* Sr₃Mg₄Pt₄ (#71): ML-r2SCAN stiffness matrix element C33 106 GPa
* SrZr₄Si₂ (#65): ML-r2SCAN stiffness matrix element C33 119 GPa
* KBe₂(HPO₄)(PO₄) (#2): ML-r2SCAN stiffness matrix element C33 117 GPa
* Mn8As12IrRu3 (R-3): ML-r2SCAN stiffness matrix element C33 170 GPa
* C16H20La2O20S2 (P-1): ML-r2SCAN+rVV10 stiffness matrix element C33 57 GPa
* KZnAl₂P₃ (#40): ML-r2SCAN stiffness matrix element C33 95 GPa
* KGeAsS (#62): ML-r2SCAN stiffness matrix element C33 50 GPa
* Zr4AgSi4 (C2/m): ML-r2SCAN stiffness matrix element C33 249 GPa
* SrAuSn₂ (#11): ML-r2SCAN stiffness matrix element C33 91 GPa
* Be5InNi2Pd5Se (Fmm2): ML-r2SCAN stiffness matrix element C33 203 GPa
* Ba₂ZrNiC (#123): ML-r2SCAN stiffness matrix element C33 145 GPa
* SrAg₂SnSe₄ (#40): ML-r2SCAN stiffness matrix element C33 70 GPa